Estimates for ideal, clean interfaces

With estimated r²SCAN+rVV10, we obtain for orthorhombic NiSi(111) on top of rutile-type RuO2(110) a work of separation W_sep of 2.6 J m-2. With estimated r²SCAN+rVV10, we obtain for hexagonal WC(10-11) on top of Co2Si-type Ni2Ge(101) a work of separation W_sep of 4.2 J m-2. Calculations on tetragonal SnO2(100) on top of rhombohedral AgInO2(01-12) with estimated r²SCAN+rVV10 yield a work of separation W_sep of 1.3 J m-2. Calculations on tetragonal TlInTe2(110) on top of tetragonal SrHBr(001) with estimated r²SCAN+rVV10 yield a work of separation W_sep of 0.3 J m-2. Calculations on tetragonal TaMoN(001) on top of hexagonal VP(10-10) with estimated r²SCAN+rVV10 yield a work of separation W_sep of 1.5 J m-2. With estimated r²SCAN+rVV10, we obtain for TaN(11-20) (P-6m2) on top of cubic YSe(100) a work of separation W_sep of 1.9 J m-2. With estimated r²SCAN+rVV10, we obtain for hexagonal Be(0001) on top of cubic Fe3O4(100) a work of separation W_sep of 2.1 J m-2. With estimated r²SCAN+rVV10, we obtain for tetragonal SnO(001) on top of rhombohedral NaTmS2(10-14) a work of separation W_sep of 0.5 J m-2. Calculations on A15 W(110) on top of orthorhombic ThS2(011) with estimated r²SCAN+rVV10 (remark: this method failed a lab check: work of separation) yield a work of separation W_sep of 2.5 J m-2. With estimated r²SCAN+rVV10, we obtain for trigonal Ho2O2Se(0001) on top of orthorhombic CaZrO3(100) a work of separation W_sep of 1.5 J m-2. Calculations on CuAu-type NbIr(101) on top of cubic ScAl3(100) with estimated r²SCAN+rVV10 yield a work of separation W_sep of 4 J m-2. With estimated r²SCAN+rVV10, we obtain for TaN(11-20) (P-6m2) on top of cubic YbHg(111) a work of separation W_sep of 2.4 J m-2. Calculations on P63mc GaN(0001)A on 6H SiC(0001)A with estimated r²SCAN+rVV10 yield a work of separation W_sep of 4.3 J m-2. With estimated r²SCAN+rVV10, we obtain for hexagonal close-packed Lu(10-11) on top of orthorhombic CuSe2(001) a work of separation W_sep of 4.1 J m-2. With estimated r²SCAN+rVV10, we obtain for monoclinic Zn2V2O7(110) on top of tetragonal MgF2(100) a work of separation W_sep of 0.8 J m-2. With estimated r²SCAN+rVV10, we obtain for tetragonal Sn(101) on top of hexagonal BaAgSb(10-12) (remark: this method failed a lab check: work of separation) a work of separation W_sep of 1 J m-2.